About these data: all values are estimated by a machine-learned model of the named method and are neither calculated nor measured. Some random noise has been added.

Within surrogate DFT-HSE06, the pair binding energy for neutral defects (isolated defects minus complex) for the Li_i–Ru_Ge complex in α-Ge comes to 1.3 eV.
If you need the binding energy of the added interstitial for the complex formed when the Co_i defect joins the vacancy-centred P4V cluster in germanium (Ge) (remark: all defects neutral), surrogate DFT-HSE06 gives 3.91 eV.
Checked the surrogate DFT-HSE06 attachment energy (one extra neutral interstitial joining a neutral cluster, positive if bound) for Pd at an interstitial site attached to a complex of one vacancy and two C on adjoining lattice sites in α-Ge and got about 3.21 eV.
The short answer is that the surrogate DFT-HSE06 total binding energy (energy released on assembling the neutral cluster from isolated neutral defects) for a vacancy with one N and two P on neighbouring lattice sites in diamond-cubic Ge (#227) is 4.37 eV.
The surrogate DFT-HSE06 functional places the total binding energy (energy released on assembling the neutral cluster from isolated neutral defects) for a vacancy decorated with two Sn and two Sb on adjacent substitutional sites in Ge at about 3.57 eV.
